Rough figures, taken from calculations and perturbed at random

formula; system; functional; pairing energy for P_C^• + vanadium_Si^• -> (P_C–vanadium_Si)^•• (energy cost of separating the pair) [eV]
4H-SiC; complex of vanadium substituting for silicon and phosphorus substituting for carbon; approximate HSE06; 0.43